Estimates from a network trained on simulations (not simulated directly).

Calculations on tetragonal CsLaO7W2 (P4/mmm) with ML-r2SCAN+U yield a formation energy per atom of -2.62 eV atom⁻¹.
With ML-DFT-r2SCAN, we obtain for the (100) face of tetragonal Bi2SrTh (P4/mmm) a surface energy per unit area of 0.64 J m⁻².